Compound, Functional, Remark, Result
film of Hf₃Pd on HfO₂, ML-DFT-r2SCAN, a learned potential made the glass, unrelaxed W_sep 3.70 J/m^2
a-SnAsSbS (atomic ratio Sn:As:Sb:S = 23:13:6:58), ML-DFT-HSE06, a learned potential made the glass, estimated band gap Eg excluding band-tail states 2.12 eV